| compound | theory | remark | effective workfunction Φ<sub>eff</sub> [eV] |
|---|---|---|---|
| a-Al<sub>2</sub>O<sub>3</sub> with a crystalline ScIn overlayer | ML-DFT (r2SCAN) | a learned potential made the glass; this method failed a lab check | 3.55 |
| crystalline Hf3PtN4 on amorphous Al2O3 with 7 O/nm² between them | ML-DFT (r2SCAN) | a learned potential made the glass; this method failed a lab check | 5.05 |
| a-Al<sub>2</sub>O<sub>3</sub> with a crystalline Nb<sub>3</sub>Ru overlayer | ML-DFT (r2SCAN) | a learned potential made the glass; this method failed a lab check | 4.10 |
| a-Al<sub>2</sub>O<sub>3</sub> with a crystalline Zr<sub>3</sub>Tl overlayer | ML-DFT (r2SCAN) | a learned potential made the glass; this method failed a lab check | 3.70 |